Compound  Functional  Interfacial energy γ [J m-2]
Mg3La on Si(001)  ML-r2SCAN  0.00
BAs (110)/PtGe₂ interface  ML-r2SCAN  1.15
diamond (110)/HfCo interface  ML-r2SCAN  3.45
Cd₂SeTe (001)/YAs interface  ML-r2SCAN  -0.19
Nb5Si3 on α-Ga2O3(0001)  ML-r2SCAN  -0.12
GaAs (110)/ZrGe interface  ML-r2SCAN  0.46
Si (110)/Y₂C interface  ML-r2SCAN  -0.30
NbRh3 on AlSb(110)  ML-r2SCAN  0.19